Surrogate-model predictions for known or invented materials (not calculations):

[ML-r²SCAN+rVV10 with HSE06 band edges] Bi(0001)/rutile-type MgF2(101): Schottky barrier height for electrons = 3.06 eV
[ML-r2SCAN meta-GGA] RaCa2PdO5 (Immm): average electron effective mass = 0.65 m0
[ML-GW (G₀W₀@r²SCAN)] Sr2WO3Cl4 (Cc): predicted E_gap = 5.43 eV
[ML-r²SCAN+U and HSE06] Sn3MnGe2O9 (P-3m1): electronic dielectric constant = 4.79
[ML-r2SCAN meta-GGA] amorphous Ni62Ti33Cu5 (remark: a learned potential made the glass): formation energy = -0.28 eV atom⁻¹
[ML-r2SCAN meta-GGA] ErGa3–c-BN(001) interface: interfacial energy per unit area (γ_int) = 3.19 J/m²
[ML-HSE06+SOC] interface of Si with GaP1−xSbx (x = 0.4375) grown on Si(001) (remark: this method failed a lab check): valence band step from GaP0.5625Sb0.4375 to Si = -0.83 eV
[ML-r²SCAN+rVV10] Fm-3m LuN(100)/F-43m AlP(110) interface, lattice match 2 (remark: this method failed a lab check): W_sep = 0.92 J/m²
[ML-HSE06+SOC] interface of Si1−xGex (x = 0.8125) with Si0.75Ge0.21875Sn0.03125 grown on Si0.03Ge0.97(110) (remark: this method failed a lab check): conduction band step from Si0.1875Ge0.8125 to Si0.75Ge0.21875Sn0.03125 = -0.29 eV
[ML-r2SCAN meta-GGA] Ta5Sn3 (I4/mcm), (101) surface: r2SCAN-calculated nitrogen adsorption energy ΔE_N = -2.77 eV
[ML-r²SCAN+rVV10] bilayer V3SeI7 (remark: this method failed a lab check): work of separation W_sep = 0.234 J/m²
[ML-HSE06+SOC] interface of In0.1875Ga0.8125As0.5P0.5 with InxGa1−xP (x = 0.875) grown on GaAs(001) (remark: this method failed a lab check): conduction band step from In0.1875Ga0.8125As0.5P0.5 to In0.875Ga0.125P = -0.22 eV
[ML-HSE06 hybrid DFT] C25H20N2O8 (P1) (remark: without LO-TO splitting): highest-frequency Γ mode without LO–TO splitting = 3267 1/cm
[ML-r²SCAN+rVV10] CaAgTeBr (R-3m): incompressibility = 31.4 GPa
[ML-r²SCAN+U+rVV10] TlGeVCl6 (0001) (P312): IP = 5.65 eV
[ML-r2SCAN meta-GGA] MnRhCu2 (101) (P4/mmm): work function Φ = 4.30 eV
[ML-HSE06 hybrid DFT] SrYAgSe3 (Cmcm), (001) surface, from the bulk band edges: IP = 5.34 eV
[ML-r²SCAN+rVV10] a-B–Sc–O–N (42.2 at.% B, 1.8 at.% Sc, 36.4 at.% O and 19.6 at.% N) (remark: a learned potential made the glass): elastic modulus (E) = 71 GPa
[ML-r2SCAN meta-GGA] ZrMn9InCu3W2 (R3): modulus of rigidity = 71 GPa
[ML-HSE06 hybrid DFT] TlYBr6 (R-3): predicted E_gap = 2.18 eV
[ML-DFT (PBEsol)] Hf3W4 (170) (Immm): work function Φ = 3.99 eV
[ML-r²SCAN+rVV10] Pd3V2Se8 (010) (Pbam): surface energy per unit area = 0.27 J/m²
[ML-r2SCAN meta-GGA] Y4Th12As2Se7O8 (Immm): formation enthalpy = -2.48 eV atom⁻¹
[ML-HSE06 hybrid DFT] MoO2(SeO3) (P21/c), (10-2) face, from the bulk band edges: IP = 8.76 eV